Rough figures, taken from calculations and perturbed at random

zincblende CdTe, pair made of As on the Te site and In on the Cd site by approximate DFT-HSE06 -> complex binding energy for As<sub>Te</sub>[-1] + In<sub>Cd</sub>[+1] ⇌ (As<sub>Te</sub>–In<sub>Cd</sub>)[0] (> 0 is attractive) 0.35 eV
anatase TiO2 [I41/amd], Al on Ti's site next to F on O's site by approximate DFT-HSE06 -> complex binding energy for neutral pair from neutral constituents (> 0 is attractive) 2.94 eV
diamond cubic Si [Fd-3m], pair made of a substitutional Au impurity and a substitutional B impurity by approximate DFT-HSE06 -> complex binding energy for Fermi energy at the conduction band edge (> 0 is attractive) -0.29 eV
monoclinic HfO<sub>2</sub> [P2<sub>1</sub>/c], pair made of W on the Hf site and a vacant O site by approximate DFT-HSE06 -> complex binding energy for W<sub>Hf</sub>[-1] + Va<sub>O</sub>[-1] ⇌ (W<sub>Hf</sub>–Va<sub>O</sub>)[-2] (> 0 is attractive) 1.24 eV